Formula; Symmetry; Method; Bulk modulus [GPa]
orthorhombic Ag7 Ca6 Zn1; No. 74; ML-DFT (r2SCAN); 44